Predictions of a model fitted to DFT for possibly hypothetical materials

- Be4PaN4 (P4/nbm): ML-r²SCAN atomic volume 9.07 A^3/atom
- Ho2ErMo36 (Pmma): ML-r²SCAN reflectivity at 650 nm 61.2 %